* tetragonal Y₂Rh₃CuSb₄ (P-4m2, No. 115): ML-r2SCAN lowest of the three principal unscreened plasma energies 3.4 eV
* MgAl2Pt3 (P4/mmm): ML-r2SCAN lowest of the three principal unscreened plasma energies 6.2 eV
* tetragonal Ba₆AlAg₅ (I4/mmm, No. 139): ML-r2SCAN lowest of the three principal unscreened plasma energies 3.0 eV
* tetragonal NbHfCu₂Si₄ (P4mm, No. 99): ML-r2SCAN lowest of the three principal unscreened plasma energies 1.9 eV
* tetragonal Pd₉Au₂Sn (P4/mmm, No. 123): ML-r2SCAN lowest of the three principal unscreened plasma energies 3.9 eV
* tetragonal Ti₃Cu₂Zn (P4/mmm, No. 123): ML-r2SCAN lowest of the three principal unscreened plasma energies 2.9 eV
* orthorhombic TiNbZnSn (Pmmm, No. 47): ML-r2SCAN lowest of the three principal unscreened plasma energies 3.9 eV
* Sc2Pt3CuSi4 (P-4m2): ML-r2SCAN lowest of the three principal unscreened plasma energies 4.6 eV
* hexagonal YbZr₂₈Sb₇As₇P₁₉ (P-6m2, No. 187): ML-r2SCAN lowest of the three principal unscreened plasma energies 1.4 eV
* rhombohedral Ti₃RhZn₈ (R3m, No. 160): ML-r2SCAN lowest of the three principal unscreened plasma energies 2.0 eV
* tetragonal Sr₂Ir₄GeAs₃ (P-4m2, No. 115): ML-r2SCAN lowest of the three principal unscreened plasma energies 2.0 eV
* tetragonal La₂Pt₄Sb₃ (I-4m2, No. 119): ML-r2SCAN lowest of the three principal unscreened plasma energies 1.9 eV
* tetragonal NdV₂Ga₃Ge₂Pt₂ (I4/mmm, No. 139): ML-r2SCAN lowest of the three principal unscreened plasma energies 1.8 eV
* monoclinic CaLa₅CuGe₇ (C2/m, No. 12): ML-r2SCAN lowest of the three principal unscreened plasma energies 1.5 eV
* tetragonal Mn₂RuPt (P4/mmm, No. 123): ML-r2SCAN lowest of the three principal unscreened plasma energies 3.7 eV
* SrPdGa2 (R-3m): ML-r2SCAN lowest of the three principal unscreened plasma energies 2.6 eV